Approximate values: calculated results with some random noise added.

When 1L-Bi2Se3/1L-MoSe2 (remark: this method failed a lab check: barrier for holes) is treated with approximate r2SCAN+rVV10 with HSE06 band edges, the valence band lineup (bottom layer measured from the top layer) is 0.53 eV.
Approximate r2SCAN+rVV10 with HSE06 band edges valence band lineup (bottom layer measured from the top layer) for 1L-Sb2Te2Se/1L-HfSe2 (remark: this method failed a lab check: barrier for holes): -0.30 eV.
For a system consisting of MoSi2N4 on MoSTe (remark: this method failed a lab check: barrier for holes), the approximate r2SCAN+rVV10 with HSE06 band edges valence band lineup (bottom layer measured from the top layer) is 0.56 eV.
The valence band lineup (bottom layer measured from the top layer) for 1L-ZrSe2/1L-PtTeS (remark: this method failed a lab check: barrier for holes), according to approximate r2SCAN+rVV10 with HSE06 band edges, is about -0.26 eV.
At the approximate r2SCAN+rVV10 with HSE06 band edges level, the valence band lineup (bottom layer measured from the top layer) for CdCl2 on PtTe2 (remark: this method failed a lab check: barrier for holes) is 4.55 eV.
The approximate r2SCAN+rVV10 with HSE06 band edges number for the valence band lineup (bottom layer measured from the top layer) of 1L-LaOCl/1L-MoSSe (remark: this method failed a lab check: barrier for holes) is about 1.92 eV.
When 1L-WSe2/1L-BiOI (remark: this method failed a lab check: barrier for holes) is treated with approximate r2SCAN+rVV10 with HSE06 band edges, the valence band lineup (bottom layer measured from the top layer) is about -1.9 eV.
In the approximate r2SCAN+rVV10 with HSE06 band edges description of 1L-BiOBr/1L-SnSe2 (remark: this method failed a lab check: barrier for holes), the valence band lineup (bottom layer measured from the top layer) is about 1.31 eV.
In this work, the valence band lineup (bottom layer measured from the top layer) for 1L-SnS2/1L-Mo0.75W0.25S2 (remark: this method failed a lab check: barrier for holes) at the approximate r2SCAN+rVV10 with HSE06 band edges level is 1.44 eV.
When 1L-phosphorene/1L-PtSe2 (remark: this method failed a lab check: barrier for holes) is treated with approximate r2SCAN+rVV10 with HSE06 band edges, the valence band lineup (bottom layer measured from the top layer) is about -0.4 eV.
In the case of 1L-PbI2/1L-HfS2 (remark: this method failed a lab check: barrier for holes), the valence band lineup (bottom layer measured from the top layer) from approximate r2SCAN+rVV10 with HSE06 band edges is about 0.0 eV.
What does approximate r2SCAN+rVV10 with HSE06 band edges give for the valence band lineup (bottom layer measured from the top layer) of 1L-PtSe2/1L-ZrSe3 (remark: this method failed a lab check: barrier for holes)? about -0.17 eV.
Q: What is the approximate r2SCAN+rVV10 with HSE06 band edges valence band lineup (bottom layer measured from the top layer) for 1L-Bi2Te2S/1L-phosphorene (remark: this method failed a lab check: barrier for holes)? A: about 0.51 eV.
Turning to MoSi2N4 on MoSSe (remark: this method failed a lab check: barrier for holes), the approximate r2SCAN+rVV10 with HSE06 band edges valence band lineup (bottom layer measured from the top layer) amounts to about 0.3 eV.
Estimated valence band lineup (bottom layer measured from the top layer) for ZrS2 on WSe2 (remark: this method failed a lab check: barrier for holes) (approximate r2SCAN+rVV10 with HSE06 band edges): 1.90 eV.
The approximate r2SCAN+rVV10 with HSE06 band edges result for the valence band lineup (bottom layer measured from the top layer) of 1L-WS2/1L-SnSb2Te4 (remark: this method failed a lab check: barrier for holes) is 0.8 eV.
In approximate r2SCAN+rVV10 with HSE06 band edges, the valence band lineup (bottom layer measured from the top layer) associated with GaSe on PbBi2Te4 (remark: this method failed a lab check: barrier for holes) is about 0.67 eV.
